Surrogate-model predictions

formula & theory & remark & W$_{sep}$ [J m-2] \\
\hline
cubic Ni(111) on top of cubic LaPt$_{2}$(111) & surrogate r2SCAN+rVV10 & - & 3.25 \\
P-6m2 TaN(10-10) on Pnnm CaBr2(010) & surrogate r2SCAN+rVV10 & this method failed a lab check: work of separation & 0.22 \\
cubic NaBr(110) on top of orthorhombic InS(101) & surrogate r2SCAN+rVV10 & - & 0.34 \\
polar orthorhombic hafnia-type HfO$_{2}$(110)/Al$_{3}$Sc(111) interface & surrogate r2SCAN+rVV10 & this method failed a lab check: a work of adhesion's change between two substrates & 1.5 \\
cubic ZrMo$_{2}$(110) on top of rhombohedral LaAlO$_{3}$(11$\bar{2}$0) & surrogate r2SCAN+rVV10 & this method failed a lab check: work of separation & 2.44 \\
TaN(10$\bar{1}$0) [P$\bar{6}$m2] on top of cubic AgCl(100) & surrogate r2SCAN+rVV10 & this method failed a lab check: work of separation & 0.67 \\
hexagonal NdGa$_{2}$(10$\bar{1}$1) on top of cubic Na(111) & surrogate r2SCAN+rVV10 & - & 1.07 \\
Fd-3m Y2Ti2O7(100) on P63mc CuI(11-20) & surrogate r2SCAN+rVV10 & - & 0.64 \\